Estimated by a model fitted to DFT

Ta(110) (Im-3m)/KO(110) (Cmce) interface
functional: estimated r²SCAN+rVV10
remark: this method failed a lab check: work of separation
work of separation: 3.68 J/m²

BaZrO$_{3}$(110) (Pm-3m)/TiPtGe(110) (F-43m) interface
functional: estimated r²SCAN+rVV10
work of separation: 2.48 J/m²

MoO$_{2}$(10-1) (P2$_{1}$/c)/PbO(100) (Pbcm) interface
functional: estimated r²SCAN+rVV10
remark: this method failed a lab check: work of separation
work of separation: 0.54 J/m²

MoB$_{2}$(10-11) (R-3m)/CdSe(11-20) (P6$_{3}$mc) interface
functional: estimated r²SCAN+rVV10
remark: this method failed a lab check: work of separation
work of separation: 1.68 J/m²

CoSi(100) (P2$_{1}$3)/V$_{8}$N(100) (P4$_{2}$/mnm) interface
functional: estimated r²SCAN+rVV10
work of separation: 4.92 J/m²

V(100) (Im-3m)/Ag$_{3}$Sn(100) (Pmmn) interface
functional: estimated r²SCAN+rVV10
work of separation: 2.92 J/m²

Nb$_{3}$Sn(110) (Pm-3n)/CdSe(110) (F-43m) interface
functional: estimated r²SCAN+rVV10
remark: this method failed a lab check: work of separation
work of separation: 2.34 J/m²

TaC(100) (Fm-3m)/CaCd$_{2}$Sb$_{2}$(10-11) (P-3m1) interface
functional: estimated r²SCAN+rVV10
remark: this method failed a lab check: work of separation
work of separation: 0.8 J/m²

NiMnSb(110) (F-43m)/Al(100) (Fm-3m) interface
functional: estimated r²SCAN+rVV10
work of separation: 2.19 J/m²

Mo(110) (Im-3m)/Na$_{3}$As(0001) (P6$_{3}$/mmc) interface
functional: estimated r²SCAN+rVV10
remark: this method failed a lab check: work of separation
work of separation: 1.32 J/m²

Cu3Au(111) on LaGaO3(100) (orthorhombic perovskite structure)
functional: estimated r²SCAN+rVV10
remark: this method failed a lab check: a work of adhesion's change between two substrates
work of separation: 1.13 J/m²

P42/nmc Nb4O5(100) on Pnma SrNbO3(100)
functional: estimated r²SCAN+rVV10
work of separation: 2.67 J/m²

Mo$_{2}$C(111) (Pbcn)/Rb$_{2}$S$_{3}$(110) (Cmc2$_{1}$) interface
functional: estimated r²SCAN+rVV10
remark: this method failed a lab check: work of separation
work of separation: 1.57 J/m²

I4/mcm Mo5Si3(100) on Fm-3m LaSe(100)
functional: estimated r²SCAN+rVV10
work of separation: 2.32 J/m²

Cd(0001) on an YPO$_{4}$(100) (zircon type) substrate
functional: estimated r²SCAN+rVV10
remark: this method failed a lab check: a work of adhesion's change between two substrates
work of separation: 0.44 J/m²

PrCd(111) (Pm-3m)/KMgF$_{3}$(100) (Pm-3m) interface
functional: estimated r²SCAN+rVV10
remark: this method failed a lab check: work of separation
work of separation: 0.72 J/m²

NbRh$_{3}$(110) (Pm-3m)/AuSn$_{4}$(010) (Ccce) interface
functional: estimated r²SCAN+rVV10
work of separation: 3.37 J/m²

CsBr(110) (Pm-3m)/SrBiO$_{3}$(011) (P2$_{1}$/c) interface
functional: estimated r²SCAN+rVV10
work of separation: 0.38 J/m²

I4/mmm Pt2Si(100) on P63/mmc Zr(10-11)
functional: estimated r²SCAN+rVV10
work of separation: 4.32 J/m²

TiAl(101) on a NbB(010) (CrB type) substrate
functional: estimated r²SCAN+rVV10
remark: this method has passed no lab check, and failed one on pairs that react
work of separation: 4 J/m²

MoO$_{2}$(001) (P4$_{2}$/mnm)/Ga$_{2}$AsP(001) (P-4m2) [zincblende (100)] interface
functional: estimated r²SCAN+rVV10
remark: this method failed a lab check: work of separation
work of separation: 1.08 J/m²

AgMg(110) on an YPO$_{4}$(100) (zircon type) substrate
functional: estimated r²SCAN+rVV10
remark: this method failed a lab check: a work of adhesion's change between two substrates
work of separation: 0.71 J/m²

ZrW$_{2}$(110) (Fd-3m)/Ti$_{3}$SiC$_{2}$(0001) (P6$_{3}$/mmc) interface
functional: estimated r²SCAN+rVV10
work of separation: 5.47 J/m²

YPt$_{2}$(111) (Fd-3m)/Ti$_{2}$AlN(0001) (P6$_{3}$/mmc) interface
functional: estimated r²SCAN+rVV10
work of separation: 4.77 J/m²